formula; theory; remark; work of separation [J/m²]
R-3m Sr2NBr(10-14) on R-3m CuGaO2(01-12); ML-r2SCAN+rVV10; this method failed a lab check; 1.03
TaB(010) grown on SrP(10-10); ML-r2SCAN+rVV10; this method failed a lab check; 2.67
CsBr(110) grown on tetragonal HfO2(001); ML-r2SCAN+rVV10; this method failed a lab check; 0.41
KSmS2(10-14) grown on CaMg2As2(0001); ML-r2SCAN+rVV10; this method failed a lab check; 0.81
La2SiO5(010) grown on rhombohedral MoS2(0001), lattice match 2; ML-r2SCAN+rVV10; this method failed a lab check; 0.35
CaTiO3(100) grown on BaO2H2(001); ML-r2SCAN+rVV10; this method failed a lab check; 0.97
Mo(110) grown on Mg2Sn(110); ML-r2SCAN+rVV10; this method failed a lab check; 2.60
Pm-3m Rb3AuO(110) on C2/c PrNbO4(010); ML-r2SCAN+rVV10; this method failed a lab check; 0.43
CdSnP2(110) grown on ZnSnP2(110); ML-r2SCAN+rVV10; this method failed a lab check; 1.88
I-42m Cu2CdGeTe4(001) on P42/mnm SnO2(100); ML-r2SCAN+rVV10; this method failed a lab check; 0.48
CaHBr(001) grown on Sb2Te2Se(0001); ML-r2SCAN+rVV10; this method failed a lab check; 0.22
MgMoN2(0001) grown on BaNiF6(10-10); ML-r2SCAN+rVV10; this method failed a lab check; 3.30
P63/mmc TaS2(0001) on C2/m Ga4GeO8(20-1); ML-r2SCAN+rVV10; this method failed a lab check; 0.23
fcc Co(111) grown on HfSe3(001), lattice match 2; ML-r2SCAN+rVV10; this method failed a lab check; 1.36
TmAu(111) grown on ScTaO4(010); ML-r2SCAN+rVV10; this method failed a lab check; 1.84
Ti3Al(0001) grown on InSe(0001) (P-6m2); ML-r2SCAN+rVV10; this method failed a lab check; 1.83